These calculated values have been blurred a little, so none is exact

Within approximate HSE06, the first-neighbour pair formed by the Sn_Ge substitutional defect and a single Li interstitial in diamond-cubic Ge (space group Fd-3m) is found to have a binding energy of the neutral pair of -0.38 eV.